Machine-learning estimates, not calculations

Si2N2O, interstitial C atom, q = -2, orthorhombic | estimated r2SCAN | energy barrier for diffusion (excluding formation): 2.16 eV
Ge, Nb interstitial carrying total charge +2, diamond-cubic | ML-estimated r2SCAN | migration barrier: 1.41 eV
SiC, interstitial Y atoms with charge +3, 4H | ML-predicted r2SCAN | energy barrier for diffusion (excluding formation): 2.52 eV
TiO2 in I41/amd, vacancy-assisted Se on O sites (with V_O) in the +2 charge state, anatase | ML-predicted r2SCAN | rate-limiting migration barrier: 2.18 eV
ZnTe in F-43m, Cr migration by the interstitial mechanism, zinc-blende, charge +2 | ML-estimated r2SCAN | activation energy for migration: 0.77 eV
crystalline InGaZnO4, with Ga and Zn ordered in rows, Ti_int, q = +2 | ML-r2SCAN | long-range migration barrier: 1.14 eV
C in Fd-3m, Si migration by the interstitial mechanism, diamond-cubic, charge +4 | ML-r2SCAN | migration enthalpy: 2.74 eV
MgO in Fm-3m, Sb on the Mg site paired with a Mg vacancy in charge state -1, rock-salt | ML-predicted HSE06 | rate-limiting migration barrier: 2.78 eV